Compound  Theory  Segregation free energy at grain boundaries (ΔF$_{seg}$) [eV]
scandium in gold at 900 K  ML-r2SCAN  -0.14
Tl in Rh at 600 K  ML-r2SCAN  -0.81
rhodium in aluminum at 800 K  ML-r2SCAN  -0.51
yttrium in nickel at 400 K  ML-r2SCAN  -1.69
barium in copper at 700 K  ML-r2SCAN  -2.29
Ga in Al at 800 K  ML-r2SCAN  -0.24
Na in Ag at 800 K  ML-r2SCAN  -0.24
barium in tungsten at 400 K  ML-r2SCAN  -3.05
chromium in copper at 900 K  ML-r2SCAN  -0.30
cobalt in ruthenium at 600 K  ML-r2SCAN  -0.33
zirconium in ruthenium at 650 K  ML-r2SCAN  -0.63
fluorine in iridium at 700 K  ML-r2SCAN  -1.51
bromine in cobalt at 700 K  ML-r2SCAN  -1.20
rhenium in copper at 850 K  ML-r2SCAN  -0.26
bismuth in nickel at 650 K  ML-r2SCAN  -1.15
iron in copper at 400 K  ML-r2SCAN  -0.16